Estimated by a model fitted to DFT

crystal, method, remark, result
Fddd TiSi2(001) on P63/mmc Co(0001), surrogate r²SCAN+rVV10, -, ideal work of separation (W_sep) 4.32 J m⁻²
Ta₅Si₃(110)/Zr₅Si₃(101̄0) junction, surrogate r²SCAN+rVV10, -, ideal work of separation (W_sep) 3.96 J m⁻²
Ti₃AlN(100)/TmAu(111) junction, surrogate r²SCAN+rVV10, -, ideal work of separation (W_sep) 2.67 J m⁻²
Co(0001) on top of N-terminated Ti₃AlN(111) (antiperovskite structure), surrogate r²SCAN+rVV10, "this method has passed no lab check, and failed one on pairs that react", separation work 3.69 J m⁻²